Estimated by a model fitted to DFT

polar orthorhombic HfO2, Na on Hf's site next to Se on O's site; ML-predicted HSE06; association energy for Na_Hf(-3) + Se_O(+2) → Na_Hf–Se_O(-1) 2.38 eV
α-Al2O3, Cu_i-Mn_i pair; ML-estimated HSE06; binding energy of the complex formed via Cu_i(-1) + Mn_i(-1) → Cu_i–Mn_i(-2) 0.78 eV
4H-SiC in P63mc, Al_Si-Al_Si complex; estimated HSE06; binding energy (attraction positive) for Al_Si(-1) + Al_Si(0) → Al_Si–Al_Si(-1) 0.15 eV